ML-r2SCAN gives Cu2MgInS4 in R3m an incompressibility of 73 GPa.

ML-r²SCAN+rVV10 with HSE06 band edges predicts that an orthorhombic Ni2Si (001)/orthorhombic V2MoO8 (010) Schottky contact (remark: this method failed a lab check) has an n-SBH of -0.12 eV.

an ML model of a dielectric-dependent hybrid + spin-orbit coupling predicts that K0.5Ag0.5NbO3/YScO3 on PrScO3(001) (remark: this method failed a lab check) has a VBO (K0.5Ag0.5NbO3 relative to YScO3) of 0.43 eV.

ML-r²SCAN+rVV10 with HSE06 band edges predicts that a face-centered cubic Pd (111)/hexagonal ZnO (10-10) Schottky contact (remark: this method failed a lab check) has an n-SBH of 0.61 eV.

ML-r²SCAN+rVV10 predicts that glassy Zn29.9In8.3Ga7.8O54 (remark: a learned potential made the glass) has a formation energy per atom of -1.67 eV per atom.

an ML model of a dielectric-dependent hybrid + spin-orbit coupling predicts that the SrZrO3–PbSnO3 heterointerface, strained to Ba0.5Pb0.5HfO3 (001) (remark: this method failed a lab check) has a CBO (PbSnO3 relative to SrZrO3) of -2.00 eV.

ML-r²SCAN+U predicts that SrSF(11-2) in C2/m has an ionization potential of 4.63 eV.

ML-r²SCAN+rVV10 gives a single N ↔ S site swap in Ni2NS2 in P-3m1 (charge: 0) a formation energy of a close antisite pair of 3.20 eV.